# Machine-learning estimates for possibly hypothetical materials (not simulated directly)

ML-DFT-r2SCAN run on antimony/AlGaN2 (000-1) Schottky contact finished: interface energy = 1.76 J/m2
ML-DFT-r2SCAN run on ScRh on GaSb(001) finished: interface energy = 0.51 J/m2